Surrogate-model predictions

ML-predicted HSE06 predicts that As in place of one B atom next to As substituting for B in cubic BN has a binding energy of the 0 complex of 0.8 eV.

estimated HSE06 predicts that a Ga_i interstitial paired with a N atom at an interstitial site in α-GaN has a complex binding energy for total charge +3 of 1.03 eV.

ML-HSE06 gives Al occupying one Mo site and one Mg atom in place of a host Mo atom side by side in 2H-MoS2 a pair binding energy at total charge -1 of 0.83 eV.

ML-estimated HSE06 gives the first-neighbour pair formed by Mg occupying one Si site and the H interstitial in orthorhombic Si2N2O a reaction energy gain for Mg_Si(-2) + H_i(+1) → Mg_Si–H_i(-1) of 2.61 eV.